Learned estimates of DFT results for real and hypothetical materials (not first-principles results)

Mg2Pt7Au (#123), (115) surface | ML-DFT (r2SCAN) | vacuum work function: 5.06 eV